Estimates, from a fitted model

For each compound: ML-estimated high-frequency dielectric constant; ML-estimated mean atomic volume [Å³]
B1 O2 = 2.21, 12.3
Al2 Na1 P3 Zn1 = 7.8, 20
Ag2 Mo3 O16 W3 = 5.9, 12.0
Ag1 Cr1 Te2 = 14.3, 25
RbYSe₀.₂₅S₁.₇₅ = 4.50, 27
Cs₀.₂₅Rb₀.₇₅Br [Pm3̄m] = 2.52, 39
Yb2HgS4 = 6.1, 24
YZn3P3 [P63/mmc] = 11.2, 19.6
Gd2 O5 Se1 = 3.90, 14.5
Fe1 Mn1 O6 Sm2 = 5.5, 11.7
LaCd4P12 = 11.0, 22
Ba1 Mn5 O24 S6 = 2.71, 12.8
La2 Mn1 Te4 [Fd3̄m] = 9.2, 33
Si1 Zn2 = 15.8, 17.4
Pr2CdSe4 = 7.0, 28
HfMo3CuO12 = 4.19, 14.9
F5 Sb1 = 2.03, 15.1
Co1 F12 Sc3 = 2.12, 14.2
Mg2 Na1 Ni2 O7 V1 = 3.68, 10.7
TbSc0.5In0.5O3 = 3.97, 13.2
Ca6 La1 N10 V3 = 6.3, 14.7
Zn₀.₆Mn₀.₄S = 5.4, 20
Bi2 Cu2 Ge1 Pt2 S10 = 11.2, 21
Mo2Ni5Fe2SO16 = 4.27, 11.3
F39 Ni3 Sb6 Yb1 = 2.01, 13.9
Fe2 S6 W1 = 10.6, 18.7
Nb₀.₈V₁.₂Ni₀.₈₅Se₄ = 18.0, 18.4
Ca0.98Ni0.02F2 = 1.99, 13.5
Ba3 Lu2 O11 Sr2 W1 = 3.99, 15.8
F1 Hf1 N1 = 4.94, 12.2
Cs1 Mo2 S8 Y1 [P3̄m1] = 5.5, 28
Te₀.₉₉₅S₀.₀₀₅ = 25.1, 34